Machine-learning estimates, not calculations

ML-r2SCAN+rVV10 predicts that cubic Ni3Ge(100) covered by cubic Co2MnSi(111) has a work of separation of 4.5 J m⁻².
ML-r2SCAN+rVV10 gives Fm-3m Ag(111) on Cmcm InI(001) (remark: this method failed a lab check: work of separation) a work of separation of 0.7 J m⁻².